Surrogate-model predictions for materials that may not exist (not first-principles results).

[ML-r2SCAN+rVV10 with HSE06 band edges] InN (10-10) deposited on NaHoS2 (0001) (remark: 4f levels left out): valence offset (film less substrate) = 0.13 eV
[ML-G0W0 with spin-orbit coupling] WNb2O8 in Cmm2: estimated band gap = 3.17 eV
[ML-r²SCAN] amorphous SiO2/HfO2 with an oxide layer of 75% Zr and 25% Dy (remark: a learned potential made the glass; this method failed a lab check; the HfO2 is largely crystalline): threshold shift = -0.156 V
[ML-r2SCAN+rVV10] SiC (110) (F-43m)/GeO (110) (Fm-3m) interface, fit 4 (remark: this method failed a lab check): work of separation = 1.99 J/m²
[ML-r²SCAN] Re14Nb11Ge14C5 in Cmm2: formation energy = -0.28 eV per atom
[ML-r2SCAN with HSE06 band edges] Gd2V2O2Se3 in R-3m, F on Se's site (remark: further charges may be stable): transition level above valence band (+1/0) = 1.92 eV
[ML-r2SCAN+rVV10] CeNaRbCl6 in P-31c: hole mass = 18.3 m_e
[ML-r²SCAN] TiFe6Pt in Fm-3m: shear modulus = 76 GPa
[ML-r²SCAN] Sc6Sr3Sb6O25 in P-3m1: mean electron effective mass = 1.18 electron masses
[ML-HSE06 with spin–orbit coupling] GaSb/Al0.1875In0.8125P, (001) orientation, at the in-plane lattice constant of InP (remark: this method failed a lab check): electron barrier from the first layer into the second = -0.30 eV
[an ML model of the study of adsorption in HSE06+D4 (starting from r2SCAN's structures)] Ti3KSi6N12(0001) in P-62m: adsorption energy of HCOO by HSE06+D4 = -1.26 eV
[ML-r2SCAN+rVV10] ZnLa2BaTe5(001) in I4/mcm: surface energy = 0.57 J/m²
[an ML model of the study of a defect (r2SCAN+rVV10, against HSE06's band edges)] YIn23Al8P32 in P-42m, N on P's site (remark: further charges may be stable): defect's formation energy in mid-gap, under the growth that favours it = 1.90 eV
[ML-r2SCAN+rVV10 with HSE06 band edges] Pnma Co2Si(001) on P-4m2 InGaSb2(001) [zincblende (100)] (remark: this method failed a lab check): electron barrier = 0.11 eV
[ML-r2SCAN+rVV10] two-layer Cd3Si2O5(OH)4 (bulk space group 185) (remark: this method failed a lab check): work of separation = 0.411 J/m²
[ML-r2SCAN+rVV10] bilayer AuOCl (remark: this method failed a lab check): work of separation = 0.257 J/m²
[ML-r²SCAN] Ca2ZnP2O8 in P-1, Vac_{Zn}^0, zinc-rich environment: formation energy = 6.62 eV
[ML-r2SCAN+rVV10] AuGeP in R3m: bulk modulus = 80 GPa
[ML-r²SCAN] Li2USi(111) in Fm-3m: work function = 2.79 eV
[ML-HSE06 with spin–orbit coupling] Hg0.1875Zn0.3125Mg0.5S/CdS0.4375Se0.5625 on GaAs(001) (remark: this method failed a lab check): electron barrier from the first layer into the second = -0.63 eV
[ML-r2SCAN+rVV10] CH8N3O4PSe in C2/c: mean electron effective mass = 2.08 electron masses
[an ML model of a learned potential] amorphous Si86Ti14 oxide: density = 2.27 g/cm³
[ML-r2SCAN+rVV10] Al(001) on YVO4(100) (zircon structure) (remark: this method failed a lab check): work of separation = 0.81 J/m²
[ML-r²SCAN] V2InY(331) in Fm-3m: work function = 3.48 eV